ML estimates for materials that may not exist

## P42/mnm MgF2(101) on Cmcm KCuO2(110)
ML-r2SCAN+rVV10 with HSE06 band edges results
valence-band edge of the film above that of the substrate: -3.69 eV

## ZnxCd1−xTe (x = 0.9375)/GaP1−xSbx (x = 0.875) heterojunction, strained to InP (001)
ML-HSE06 + SOC results
remark: this method failed a lab check
conduction-band edge of the second layer above that of the first layer: -0.50 eV